Learned estimates of DFT results for real and hypothetical materials.

1. Ca<sub>2</sub>ScUO<sub>6</sub> (space group #14): ML-HSE06 estimated bandgap 3.95 eV
2. Na<sub>2</sub>SrSbF<sub>8</sub> (space group #119): ML-HSE06 estimated bandgap 1.37 eV